All values below are estimates from a machine-learned model of what the named method would give, not calculations or measurements. Some random noise has been added.

Turning to the nearest-neighbour configuration of one Pd atom in an interstitial position and Zr on a host lattice site in silicon, the estimated HSE06 neutral-pair binding energy (positive when the pair is more stable than its separate neutral parts) amounts to 1.6 eV.
In the case of the Ta_Si substitutional defect with a single As atom replacing Si as its nearest neighbour in SiGe, ordered as zinc blende (the real alloy is random), the neutral-pair binding energy from estimated HSE06 is about 0.8 eV.
The estimated HSE06 result for the interstitial detachment energy (cost of moving the added interstitial far from the cluster, all species neutral) of silicon containing the C interstitial attached to a monovacancy with four Sb substituted in its first shell is 1.0 eV.
Note that the estimated HSE06 pair binding energy (energy of the isolated neutral defects minus that of the neutral pair) for a pair of adjacent defects in SiGe comprising vanadium substituting for Ge and substitutional Cr on the Si site is 2.9 eV.
Modelling the nearest-neighbour pair of a vacancy and one W atom in an interstitial position in germanium with estimated HSE06, one finds that the pair stabilization energy (energy saved by combining two neutral defects into a neutral complex) is 2.7 eV.
If you need the binding energy (energy released when two neutral defects form a neutral pair) for one Ni atom in place of a host Ge atom paired with Cr on the Si sublattice at nearest-neighbour distance in SiGe, estimated HSE06 gives 0.8 eV.
For reference, the estimated HSE06 total binding energy (neutral cluster relative to all its separate neutral parts, positive if bound) for a monovacancy with two Be and two In substituted in its first shell in germanium is 3.4 eV.
The estimated HSE06 prediction for the pairwise binding energy of a single vanadium interstitial captured by a vacant lattice site in Ge (Fd-3m) (remark: all defects neutral) is 2.9 eV.
We consider the dopant-decorated vacancy In4V in silicon after capturing Ni at an interstitial site (remark: all defects neutral), for which the estimated HSE06 interstitial-to-cluster binding energy is 1.0 eV.
System: silicon with one W atom in an interstitial position sitting right next to the Mo interstitial; functional: estimated HSE06; pair stabilization energy (energy saved by combining two neutral defects into a neutral complex): about 0.72 eV.
In this work, the pair stabilization energy (energy saved by combining two neutral defects into a neutral complex) for a pair of adjacent defects in Si comprising one Sr atom in place of a host Si atom and O occupying one Si site at the estimated HSE06 level is about 3.61 eV.
What does estimated HSE06 give for the overall cluster binding energy (all species neutral, positive when more stable than the fully separated parts) of a cluster of two S substituted next to a vacancy in Si (Fd-3m)? about 5.7 eV.
Going by estimated HSE06, the neutral-interstitial binding energy for one O atom in an interstitial position attached to a cluster of three S substituted next to a vacancy in germanium should be 0.6 eV.
Property: complex binding energy (sum of the two neutral formation energies minus that of the neutral pair); system: Si (Fd-3m) with one Ge atom in place of a host Si atom sitting right next to an interstitial Mn atom; estimated HSE06 value: about 0.16 eV.
The pairing energy (isolated neutral defects minus neutral pair, positive if bound) for the 1NN complex of a single Na interstitial with an extra C atom between lattice sites in silicon, according to estimated HSE06, is 1.1 eV.
Question: For interstitial Al in the first coordination shell of Zn on the Si sublattice in Si, what is the neutral binding energy (referenced to the two isolated neutral defects, positive if pairing is favoured) in estimated HSE06? Answer: 2.49 eV.
The estimated HSE06 result for the complex binding energy (sum of the two neutral formation energies minus that of the neutral pair) of interstitial Cu immediately neighbouring one Cl atom in an interstitial position in silicon is 0.02 eV.
